Estimated by a model fitted to DFT

Calculations on a manganese–aluminum defect pair (Mn_i–Al_C) in 4H-silicon carbide [P6_3mc] with ML-estimated hybrid DFT (HSE06) yield a binding energy (positive if they attract) (Al_C(0) + Mn_i(+1) → Al_C–Mn_i(+1)) of 1.75 eV.